Surrogate-model predictions

formula	space group	case	theory	result
HfO2	Pca21	C on Hf's site next to interstitial Li	estimated HSE06	binding energy E_b (C_Hf^{+1} + Li_i^{+1} -> (C_Hf-Li_i)^{+2}, isolated defects minus complex) 1.1 eV
rutile O2Sn	-	Na_i–Cu_Sn center	ML-predicted HSE06	binding energy E_b (Cu_Sn^{+1} + Na_i^{+1} -> (Cu_Sn-Na_i)^{+2}, isolated defects minus complex) 0.03 eV
2H-AlN	-	Si_N–C_N center	estimated HSE06	binding energy E_b (C_N^{0} + Si_N^{+2} -> (C_N-Si_N)^{+2}, isolated defects minus complex) 2.54 eV
rock salt MgO	-	Cl_i–Sn_Mg center	ML-predicted HSE06	binding energy E_b (p-type limit, E_F = E_v, isolated defects minus complex) -0.86 eV
C	Fd-3m	H on C's site next to interstitial C	ML-estimated HSE06	binding energy E_b (E_F = E_v + E_g/2, isolated defects minus complex) 4.8 eV
α-Al2O3	R-3c	Be on Al's site next to Li on Al's site	surrogate HSE06	binding energy E_b (Be_Al^{+1} + Li_Al^{0} -> (Be_Al-Li_Al)^{+1}, isolated defects minus complex) 0.98 eV
hexagonal La2O3	P-3m1	Be_i–Be_La center	estimated HSE06	binding energy E_b (Be_La^{-1} + Be_i^{0} -> (Be_La-Be_i)^{-1}, isolated defects minus complex) 0.98 eV
diamond-cubic Ge	Fd-3m	Si on Ge's site next to Zn on Ge's site	estimated HSE06	binding energy E_b (Si_Ge^{0} + Zn_Ge^{-2} -> (Si_Ge-Zn_Ge)^{-2}, isolated defects minus complex) -0.05 eV
β-Ga2O3	C2/m	Y on Ga's site next to a vacancy of O	ML-HSE06	binding energy E_b (n-type limit, E_F = E_c, isolated defects minus complex) -0.02 eV
3C-CSi	F-43m	In_Si–B_C center	surrogate HSE06	binding energy E_b (B_C^{-1} + In_Si^{-1} -> (B_C-In_Si)^{-2}, isolated defects minus complex) -0.81 eV
ZB InP	-	Mn_i–Be_In center	ML-HSE06	binding energy E_b (E_F = E_v + E_g/2, isolated defects minus complex) 0.9 eV
rhombohedral perovskite AlLaO3	-	Y_Al–As_O center	ML-estimated HSE06	binding energy E_b (neutral pair from neutral constituents, isolated defects minus complex) 0.23 eV